Surrogate-model predictions

## Pd3Sn(111)/CaS(100) junction
estimated r2SCAN+rVV10 results
remark: this method failed a lab check: work of separation
work of separation per unit area: 0.91 J/m²

## PtP2(100)/Ba3In2O6(001) junction
estimated r2SCAN+rVV10 results
work of separation per unit area: 1.64 J/m²

## Pr(0001)/CaMg2As2(10-11) junction
estimated r2SCAN+rVV10 results
remark: this method failed a lab check: work of separation
work of separation per unit area: 1.26 J/m²

## RuAl(111)/hexagonal La(0001) junction
estimated r2SCAN+rVV10 results
work of separation per unit area: 4.21 J/m²

## NdPt2(110)/BiTaO4(010) junction
estimated r2SCAN+rVV10 results
remark: this method failed a lab check: work of separation
work of separation per unit area: 2.1 J/m²

## Hf5Te4(110)/HoHg(110) junction
estimated r2SCAN+rVV10 results
work of separation per unit area: 1.55 J/m²

## In(110)/ZnSiAs2(110) junction
estimated r2SCAN+rVV10 results
remark: this method failed a lab check: work of separation
work of separation per unit area: 0.9 J/m²

## Nb3B4(101)/Nb3Se4(10-10) junction
estimated r2SCAN+rVV10 results
work of separation per unit area: 2.16 J/m²

## MoSe2(0001)/Na3P(0001) junction
estimated r2SCAN+rVV10 results
work of separation per unit area: 0.42 J/m²

## Be(0001)/TiB2(10-11) junction
estimated r2SCAN+rVV10 results
work of separation per unit area: 3.45 J/m²

## Ag3PS4(010)/ZrS2(0001) junction
estimated r2SCAN+rVV10 results
work of separation per unit area: 0.31 J/m²

## HfRu(110)/TaC(100) junction
estimated r2SCAN+rVV10 results
work of separation per unit area: 3.37 J/m²